formula & space group & system & theory & remark & result \\
\hline
LaMg(100) contact on LiF(100) & - & - & ML-r2SCAN+rVV10 with HSE06 band edges & this method failed a lab check & electron barrier 3.90 eV \\
In$_{0.1875}$Ga$_{0.8125}$As$_{0.6875}$P$_{0.3125}$–GaAs heterointerface, strained to AlAs$_{0.9375}$P$_{0.0625}$ (001) & - & - & ML-HSE06 + spin-orbit coupling & this method failed a lab check & electron barrier from the first layer into the second 0.02 eV \\
lithium metaphosphate(021) & Cmcm, #63 & - & ML-r2SCAN & - & ionization energy 7.45 eV \\
In2CuNiO4 & R-3m & Cu on In's site & ML-r2SCAN with HSE06 band edges & further charges may be stable & transition level above valence band (0/-1) 0.87 eV \\
ordered ZnGeSb$_{0.5}$P$_{1.5}$ & C2, #5 & - & ML-r2SCAN and r2SCAN+rVV10 & - & electronic permittivity 12.3 \\
scandium & C2/m, #12 & dilute Al dopant & ML-r2SCAN+rVV10 & - & heat of solution from its element -0.91 eV \\
SrAl$_{2}$O(CO$_{3}$)$_{2}$ & R32, #155 & - & ML-PBE0 & - & predicted band gap 7.05 eV \\
amorphous Al0.9Ta0.1O1.6 on monolayer MoSe2 & - & - & ML-r2SCAN with hybrid band edges & a learned potential made the glass; this method failed a lab check & electron barrier 1.78 eV \\
Co2NiPt4Rh2 & P1 & (1-12) surface & ML-RPBE & - & adsorption energy of N by RPBE 0.03 eV \\
Mn8SeS7O40 & Cc & - & ML-r2SCAN+U & without LO-TO splitting & highest zone-center phonon 1250 cm⁻¹ \\
Zn$_{2}$DyAl$_{3}$O$_{8}$ & R$\bar{3}$m, #166 & - & ML-r2SCAN+U & - & electron effective mass 0.37 electron masses \\
LiB(OH)$_{4}$ (2L) & - & - & ML-r2SCAN+rVV10 & this method failed a lab check & work of separation 0.574 J/m² \\
LaAg4Pd2 & P42/mnm & - & ML-r2SCAN & - & formation energy -0.33 eV per atom \\
Ba$_{2}$TiSnSi$_{2}$O$_{10}$ & P$\bar{3}$, #147 & - & ML-r2SCAN & - & formation energy -3.03 eV per atom \\
Zn0.3125Cd0.6875Se/In0.125Ga0.875As on InP(001) & - & - & ML-HSE06 + spin-orbit coupling & this method failed a lab check & electron barrier from the first layer into the second 0.00 eV \\
Ca$_{9}$Tl$_{3}$Ge$_{8}$S$_{8}$(20$\bar{1}$) & P2$_{1}$/m, #11 & - & ML-r2SCAN+rVV10 & - & work function 3.66 eV \\
R-3m Sb(0001) on I-42d AgAlTe2(101) & - & - & ML-r2SCAN+rVV10 with HSE06 band edges & this method failed a lab check & electron barrier 1.13 eV \\
ordered Mg$_{2.25}$Cd$_{0.75}$Sb$_{4}$ & C222$_{1}$, #20 & - & ML-r2SCAN+rVV10 & - & mean lattice thermal conductivity with one isotope of each element at 300 K by the Boltzmann equation in r2SCAN 1.45 W/(m K) \\
Ge–ZnCdS (Zn fraction 0.4375) heterointerface, strained to GaAs (001) & - & - & ML-HSE06 + spin-orbit coupling & this method failed a lab check & electron barrier from the first layer into the second -0.25 eV \\
film of Na(110) on orthorhombic SrZrO$_{3}$(010) & - & - & ML-r2SCAN+rVV10 & this method failed a lab check & work of separation 0.76 J/m² \\
crystalline Au$_{3}$V/a-ZrO$_{2}$ interface, with 4.5 interfacial O atoms per nm² & - & - & ML-r2SCAN & a learned potential made the glass & unrelaxed work of separation 2.74 J/m² \\
ordered MgSe$_{0.2}$S$_{0.8}$ & C2/m, #12 & - & ML-HSE06 & - & predicted band gap 3.50 eV \\
Na$_{2}$ZnSiSe$_{4}$(032) & Pc, #7 & - & ML-r2SCAN+rVV10 & - & ionization energy 5.43 eV \\
amorphous Ge$_{18}$In$_{9}$Se$_{73}$ & - & - & ML-r2SCAN & a learned potential made the glass & static dielectric constant 10.2 \\
largely disordered VY/a-ZrO$_{2}$ interface & - & - & ML-r2SCAN & a learned potential made the glass & unrelaxed work of separation 4.75 J/m² \\
TiN(100) contact on PtP$_{2}$(110) & - & - & ML-r2SCAN+rVV10 with HSE06 band edges & this method failed a lab check & electron barrier 1.10 eV \\
BaMgGeS4 & Fdd2 & - & ML-r2SCAN+rVV10 & - & hole mass 2.16 m_e \\
Ra$_{2}$CaWO$_{6}$(311) & Fm$\bar{3}$m, #225 & - & ML-r2SCAN & - & ionization energy 4.34 eV \\
MnF$_{2}$(100)/InAs(100) & - & - & ML-r2SCAN+rVV10 with HSE06 band edges & - & valence offset (film less substrate) -2.20 eV \\
Cs$_{2}$ZrTi$_{3}$O$_{9}$ & Cmm2, #35 & - & ML-r2SCAN & - & hole mass 4.4 m_e \\
Cu$_{2}$ZnCa & P4/mmm, #123 & - & ML-r2SCAN & - & phonon-limited resistivity at 300 K 10.9 μΩ cm \\
Zn$_{0.4375}$Cd$_{0.375}$Mg$_{0.1875}$S$_{0.1875}$Te$_{0.8125}$–In$_{0.1875}$Al$_{0.8125}$As$_{0.6875}$Sb$_{0.3125}$ heterointerface, strained to InP (001) & - & - & ML-HSE06 + spin-orbit coupling & this method failed a lab check & hole barrier from the first layer into the second -0.12 eV \\